Surrogate-model predictions

compound  space group  case  functional  remark  result
HfO2  Pca21  complex of the Hf monovacancy and P on the Hf sublattice at nearest-neighbour separation  surrogate HSE06  -  binding energy associated with P_Hf(+1) + v_Hf(0) → P_Hf–v_Hf(+1) 0.99 eV
HfZrO4  Pc  Re at a site normally held by Zr as a nearest neighbour of one S atom in place of a host O atom, an ordered alloy  ML-HSE06  shallow levels aren't counted  CBM-referenced depth of ε(-3/-4) 0.11 eV
diamond-cubic Ge  -  tin atom occupying a germanium site paired with substitutional zinc on the germanium sublattice  surrogate HSE06  shallow levels aren't counted  thermodynamic -1/-2 level above the valence band 0.18 eV
wurtzite ZnO  P63mc  interstitial F beside Cu at a Zn site  ML-HSE06  shallow levels aren't counted  transition level above valence band (0/-1) 0.89 eV
bixbyite In2O3  -  Br occupying one O site in the first coordination shell of one Y atom in place of a host In atom  surrogate HSE06  -  equilibrium binding energy at mid-gap -0.05 eV
rhombohedral LaAlO3  R-3c  Sb_La substitutional defect directly beside N on the O sublattice  surrogate HSE06  shallow levels aren't counted  +5/+3 charge-state transition energy above the VBM 1.12 eV
Si  Fd-3m  Pd on the Si site paired with a Si vacancy in charge state +2, diamond-cubic  ML-estimated r2SCAN  -  activation energy for migration 1.5 eV
anatase TiO2  I41/amd  Be on Ti's site next to interstitial vanadium (V, which isn't a vacancy)  ML-HSE06 hybrid DFT  shallow levels aren't counted  ε(+/0) − E_v 3.06 eV
Si2N2O  Cmc21  +1 state of B on interstitial sites, orthorhombic  ML-r2SCAN  -  activation energy for migration 1.58 eV
α-quartz SiO2  P3221  N_O-O_i complex  estimated HSE06  -  stabilization energy of the pair in N_O(+1) + O_i(+1) → N_O–O_i(+2) 1.85 eV
zinc-blende InP  -  single Be interstitial and one Mg atom in place of a host In atom side by side  estimated HSE06  -  neutral complex dissociation energy 2.26 eV
diamond  -  nearest-neighbour pair of Mn at an interstitial site and a vacant C site  ML-estimated HSE06  -  binding energy for all-neutral constituents 9.32 eV
bulk hexagonal BN  -  niobium in place of one boron atom next to a missing boron atom  estimated HSE06  -  E_B (neutral) 5.17 eV
SiC  -  Ti_i(+4), 4H  ML-r2SCAN  -  long-range migration barrier 2.78 eV
wurtzite AlN  P63mc  C on N's site next to interstitial Li  ML-estimated HSE06  shallow levels aren't counted  distance of the +2/+1 level below the conduction band 5.54 eV
monoclinic ZrO2  P21/c  extra, interstitial H atom beside In substituting for Zr  ML-HSE06  shallow levels aren't counted  thermodynamic 0/-2 level above the valence band 4.27 eV